A fitted model's guesses for possibly hypothetical materials (not simulated directly).

ML-r2SCAN with HSE06 band edges predicts that YAu on GaN(0001) (remark: this method failed a lab check) has an electron barrier of 1.1 eV.

ML-r2SCAN with HSE06 band edges gives Sn on top of ZnO(0001̄) (remark: this method failed a lab check) an electron barrier of 0.1 eV.

ML-r2SCAN with HSE06 band edges predicts that Ag₃In on top of Ge(100) (remark: this method failed a lab check) has an electron barrier of 0.7 eV.

ML-r2SCAN with HSE06 band edges gives Hf₃Ge₂ on top of AlGaN₂(101̄0) (remark: this method failed a lab check) an electron barrier of 1.4 eV.